Neural-network predictions for known or invented materials:

* tetragonal ScAsSi [P4/nmm]: ML-DFT-r2SCAN interband ε2 (0.75 eV) 19.7